# ML estimates

aluminum thorium bromide (Al2ThBr6) (space group Pnnm) | ML-r2SCAN+rVV10 | hole effective mass 1.77 mₑ
SrSc2Si5HgO15 (space group P-1) | ML-r2SCAN, without spin-orbit coupling, averaged at 300 K, over all directions | average hole effective mass 7.6 mₑ
C6H4O2NBr (space group P-1) | ML-r2SCAN | hole effective mass 5.1 mₑ
CuCrO4 (space group P2/m) | ML-r2SCAN | hole effective mass 3.06 mₑ
Zr2Te4O11Cl2 (space group P-1) | ML-r2SCAN+rVV10 | hole effective mass 2.27 mₑ
potassium calcium lead oxide (K2CaPbO4) (space group P2/c) | ML-r2SCAN+rVV10 | hole effective mass 3.7 mₑ
BaCa(O2)2 (space group P-1) | ML-r2SCAN | hole effective mass 2.68 mₑ
C4H11BBrF4N (space group P21/m) | ML-r2SCAN+rVV10 | hole effective mass 7.2 mₑ
CdSe (space group F-43m) | an ML model of a calculation of effective masses (r2SCAN on HSE06's structure, without spin-orbit coupling) | average hole effective mass 0.75 mₑ
SrTe2O6 (space group P-31m) | ML-HSE06 | hole effective mass 3.3 mₑ
K2In(HfO3)(PO4) (space group P21/m) | ML-r2SCAN | hole effective mass 8.1 mₑ
Zr8H15Cl3N2O4 (space group P21) | ML-r2SCAN+rVV10 | hole effective mass 1.55 mₑ
BaSi2TeO9 (space group P21) | ML-r2SCAN | hole effective mass 9.7 mₑ
manganese tin chloride (MnSn2Cl6) (space group C2/m) | ML-r2SCAN+U+rVV10 | hole effective mass 1.96 mₑ
sodium cadmium gallium oxide (NaCd2GaO4) (space group I-4) | ML-r2SCAN | hole effective mass 2.41 mₑ
ZrS2IBr (space group P-1) | ML-r2SCAN+rVV10 | hole effective mass 2.14 mₑ